A fitted model's guesses for real and hypothetical materials:

Q: What does ML-r2SCAN with HSE06 band edges give for ZrPt3/InAlP2 (110) (remark: this method failed a lab check)?
A: The electron barrier is 1.07 eV.

Q: What does ML-r2SCAN with HSE06 band edges give for TaNi2 on Ga2AsSb(001) (remark: this method failed a lab check)?
A: The electron barrier is 0.15 eV.

Q: What does ML-r2SCAN with HSE06 band edges give for BaGe/ZnS (110) (remark: this method failed a lab check)?
A: The electron barrier is 0.81 eV.

Q: What does ML-r2SCAN with HSE06 band edges give for WIr3 on F-terminated diamond(111) (remark: this method failed a lab check)?
A: The electron barrier is 1.07 eV.

Task: estimate the ML-r2SCAN with HSE06 band edges result for Pt2Te3 on GaN(10-10) (remark: this method failed a lab check).
Answer: electron barrier 1.56 eV

Task: estimate the ML-r2SCAN with HSE06 band edges result for YCu2/InAlP2 (001) (remark: this method failed a lab check).
Answer: electron barrier 0.78 eV

Q: What does ML-r2SCAN with HSE06 band edges give for CuZn/AlP (001) (remark: this method failed a lab check)?
A: The electron barrier is 0.77 eV.

Q: What does ML-r2SCAN with HSE06 band edges give for TiGa3/GaN (10-10) (remark: this method failed a lab check)?
A: The electron barrier is 0.59 eV.